Surrogate-model predictions

{"compound": "orthorhombic ScGe2(010) on top of PbFCl-type LaSF(101)", "method": "surrogate r2SCAN+rVV10", "remark": "this method failed a lab check: work of separation", "W_sep [J m-2]": 1.4}
{"compound": "MoSi2-type TaNi2(001) on top of orthorhombic AuSn4(010)", "method": "surrogate r2SCAN+rVV10", "W_sep [J m-2]": 2.6}
{"compound": "tetragonal CdSnP2(100) on top of cubic BaSnO3(100)", "method": "surrogate r2SCAN+rVV10", "W_sep [J m-2]": 1}
{"compound": "P-3m1 PtSe2(0001) on Pnma Ni2Si(001)", "method": "surrogate r2SCAN+rVV10", "W_sep [J m-2]": 1.3}
{"compound": "cubic SrMg(110) on top of WC-type ZrTe(10-10)", "method": "surrogate r2SCAN+rVV10", "W_sep [J m-2]": 1.1}
{"compound": "tetragonal NbAs(001) on top of tetragonal Cu2CdSiTe4(103)", "method": "surrogate r2SCAN+rVV10", "remark": "this method failed a lab check: work of separation", "W_sep [J m-2]": 2.5}
{"compound": "P-6m2 MoP(10-11) on P-3m1 Ni2In3(01-11)", "method": "surrogate r2SCAN+rVV10", "W_sep [J m-2]": 2.4}
{"compound": "P6/mmm LaZn5(10-10) on R-3m Sb2Te3(0001)", "method": "surrogate r2SCAN+rVV10", "remark": "this method failed a lab check: work of separation", "W_sep [J m-2]": 1.3}
{"compound": "orthorhombic NbB(001) on top of tetragonal Hf2Ge(101)", "method": "surrogate r2SCAN+rVV10", "W_sep [J m-2]": 4.1}
{"compound": "tetragonal Ba2HfS4(110) on top of orthorhombic Ba2ZnSb2(110)", "method": "surrogate r2SCAN+rVV10", "W_sep [J m-2]": 0.7}
{"compound": "hexagonal CuS(0001) on top of orthorhombic TiSi(001)", "method": "surrogate r2SCAN+rVV10", "W_sep [J m-2]": 2.4}
{"compound": "P-3m1 MgAl2C2(10-11) on I-42d CuAlS2(101)", "method": "surrogate r2SCAN+rVV10", "W_sep [J m-2]": 1}
{"compound": "In(101) on a rutile-type IrO2(100) substrate", "method": "surrogate r2SCAN+rVV10", "remark": "this method has passed no lab check, and failed one on pairs that react", "W_sep [J m-2]": 2.5}
{"compound": "tetragonal NbAs(101) on top of tetragonal HfO2(101)", "method": "surrogate r2SCAN+rVV10", "remark": "this method failed a lab check: work of separation", "W_sep [J m-2]": 1.5}
{"compound": "cubic HfC(100) on top of rhombohedral SrCN2(01-12)", "method": "surrogate r2SCAN+rVV10", "remark": "this method failed a lab check: work of separation", "W_sep [J m-2]": 0.8}
{"compound": "P-62m Pt2Ge(10-10) on I-42d CdSnP2(110)", "method": "surrogate r2SCAN+rVV10", "remark": "this method failed a lab check: work of separation", "W_sep [J m-2]": 2.1}